Output of a DFT surrogate for known or invented materials.

formula & space group & method & remark & result \\
\hline
Hf$_3$O$_3$N$_2$ & Cmc2$_1$ & ML-r2SCAN & - & hole mass (along c) 2.00 m_e \\
Ti$_3$Co$_3$NiAu$_3$ & P$\bar{1}$ & ML-r2SCAN & - & spin polarisation at Fermi level -10 % \\
amorphous Al$_{0.46}$Zr$_{0.24}$Mg$_{0.22}$Si$_{0.08}$O$_{1.226}$N$_{0.216}$ & - & ML-r2SCAN with HSE06's shift & a learned potential made the glass; this method failed a lab check & refractive index at 633 nm 1.890 \\
LaMnN$_2$ & I$\bar{4}$2d & ML-r2SCAN & - & magnetisation 0.002 T \\